Estimates from a network trained on simulations for known or invented materials (not calculations)

## BiAlO3 (space group R3m), Al migration by the vacancy mechanism, charge: 3, path: the easiest
ML-r²SCAN+rVV10 on a learned potential's paths results
barrier height for migration: 2.60 eV

## half-Heusler NiSiTi, Si_i diffusion, ion charge: 1, path: the easiest
ML-r²SCAN+rVV10 on a learned potential's paths results
barrier height for migration: 1.54 eV

## AgBaMg16Mn (space group No. 23), Ag vacancy diffusion, path: the easiest
ML-r²SCAN on a learned potential's paths results
barrier height for migration: 1.70 eV

## La3SbSn (space group No. 65), La vacancy diffusion, path: the easiest
ML-r²SCAN+rVV10 on a learned potential's paths results
barrier height for migration: 0.93 eV

## barium metastannate (space group No. 221), Ba vacancy diffusion, ion charge: 2, path: the easiest
ML-r²SCAN on a learned potential's paths results
barrier height for migration: 4.65 eV

## CeOs2B2 (space group Fddd), B migration by the vacancy mechanism, path: the easiest
ML-r²SCAN on a learned potential's paths results
barrier height for migration: 3.23 eV

## LaO4SrY (space group No. 62), O vacancy diffusion, ion charge: -2, path: the easiest
ML-HSE06 on a learned potential's paths results
barrier height for migration: 0.52 eV

## O4PbZn2 (space group No. 95), Zn_i diffusion, ion charge: 2, path: the easiest
ML-HSE06 on a learned potential's paths results
barrier height for migration: 0.34 eV

## TaSi2 (space group P6422), Si migration by the vacancy mechanism, path: the easiest
ML-r²SCAN on a learned potential's paths results
barrier height for migration: 0.48 eV

## MgS2O3 (space group P1), O migration by the vacancy mechanism, charge: -2, path: the easiest
ML-HSE06 on a learned potential's paths results
barrier height for migration: 0.81 eV

## Fe3In2O14Y3 (space group No. 12), Y vacancy diffusion, ion charge: 3, path: the easiest
ML-r²SCAN on a learned potential's paths results
barrier height for migration: 2.56 eV

## BaCs2Se4U (space group No. 10), Se vacancy diffusion, path: the easiest
ML-r²SCAN+rVV10 on a learned potential's paths results
barrier height for migration: 1.00 eV